Estimates for ideal, clean interfaces

Task: estimate the ML-estimated r2SCAN+rVV10 result for the hexagonal AgCoO2(0001)/orthorhombic Ta3N5(110) interface.
Answer: work of separation 1.6 J/m²

Task: estimate the ML-estimated r2SCAN+rVV10 result for R-3m KHoS2(0001) on R-3m La2GeI2(0001).
Answer: work of separation 0.22 J/m²

Q: What does ML-estimated r2SCAN+rVV10 give for the rutile RuO2(100)/fcc Pd(100) interface?
A: The work of separation is 1.92 J/m².

Q: What does ML-estimated r2SCAN+rVV10 give for the orthorhombic Ag3Sn(100)/orthorhombic TiGe2(111) interface?
A: The work of separation is 1.34 J/m².

Q: What does ML-estimated r2SCAN+rVV10 give for La(001) on a ScN(001) substrate (remark: this method failed its lab check)?
A: The work of separation is 1.26 J/m².

Q: What does ML-estimated r2SCAN+rVV10 give for the rhombohedral MoS2(0001)/orthorhombic BaTiO3(100) interface?
A: The work of separation is 0.6 J/m².

Q: What does ML-estimated r2SCAN+rVV10 give for the cubic LuRh2(100)/tetragonal AlInAs2(001) [zincblende (100)] interface (remark: this method failed a lab check: work of separation)?
A: The work of separation is 2.62 J/m².

Task: estimate the ML-estimated r2SCAN+rVV10 result for the cubic PbS(111)/zinc-blende AlSb(111)B interface.
Answer: work of separation 1.13 J/m²

Task: estimate the ML-estimated r2SCAN+rVV10 result for the hexagonal CrSb(0001)/rhombohedral MgTiO3(01-12) interface (remark: this method failed a lab check: work of separation).
Answer: work of separation 1.75 J/m²

Task: estimate the ML-estimated r2SCAN+rVV10 result for the rhombohedral KLuS2(10-14)/rhombohedral RbTmS2(10-14) interface.
Answer: work of separation 1.13 J/m²

Task: estimate the ML-estimated r2SCAN+rVV10 result for the hexagonal YB2(11-20)/L12 CuAu3(100) interface.
Answer: work of separation 3.29 J/m²

Task: estimate the ML-estimated r2SCAN+rVV10 result for Pm-3n V3Ge(100) on P-6m2 ZrTe(10-10).
Answer: work of separation 1.47 J/m²

Q: What does ML-estimated r2SCAN+rVV10 give for the tetragonal YB4(110)/rock-salt ThP(100) interface?
A: The work of separation is 2.21 J/m².

Task: estimate the ML-estimated r2SCAN+rVV10 result for the tetragonal Ta2Si(112)/rhombohedral Y2C(10-14) interface.
Answer: work of separation 2.55 J/m²

Task: estimate the ML-estimated r2SCAN+rVV10 result for Fd-3m LuIr2(100) on Pm-3m NbIr3(100).
Answer: work of separation 5.35 J/m²

Q: What does ML-estimated r2SCAN+rVV10 give for the tetragonal Sn(100)/fcc Co(111) interface?
A: The work of separation is 2.75 J/m².